Estimates, from a fitted model

Columns: ML-estimated thermal conductivity [W/(cm K)]; ML-estimated formation enthalpy [eV per atom]; ML-estimated θ_D [K]; ML-estimated volume per atom [Å³ per atom]
Tm2Ba3Si3O12 is 0.0221, -3.55, 410, 14.35
NZnBi is 0.114, 0.08, 200, 19.60
ZnGe0.99Sn0.01P2 is 0.274, -0.28, 430, 20.1
erbium iron bromide Er3FeBr11 is 0.0080, -1.82, 150, 30.9
lead potassium oxide PbK2O2 is 0.0143, -1.38, 200, 22.4
EuSeI is 0.0130, -1.79, 150, 32.4
Mg0.22Yb0.001Mo1.779O4 is 0.065, -2.09, 540, 11.18
Ba4SiSb4 is 0.0089, -1.00, 180, 38.3
ruthenium antimonide RuSb3 is 0.0472, -0.23, 270, 23.6
AlCl3.96F0.04Li is 0.0112, -1.95, 210, 25.0
scandium palladium nickel antimonide Sc0.95Pd0.05NiSb is 0.066, -0.95, 390, 18.70
niobium iron phosphide NbFeP is 0.115, -0.85, 560, 12.92
CaPdF4 (I4/mcm) is 0.0287, -2.84, 370, 13.55
SrAs2Se4 is 0.0091, -0.72, 190, 27.1
InGe2As3Se8 is 0.0073, -0.29, 200, 25.2
Pr0.4Lu0.6O5.87 is 0.0136, -1.17, 250, 15.47
SrZnC2O6 is 0.0228, -2.11, 440, 11.41
CeOCrSe2 is 0.0180, -2.03, 280, 18.54
RbGaO2 (Pbca) is 0.0358, -2.13, 330, 16.45
Re3GeI12Cl4 is 0.0064, -0.35, 110, 35.5
CeBS is 0.0436, -1.56, 370, 17.69
CaMgGe2O6 is 0.054, -2.60, 520, 11.73
Hg4Te3S (Pmn21) is 0.0058, -0.17, 140, 31.1
Ge2Yb2Zn is 0.084, -0.70, 240, 20.8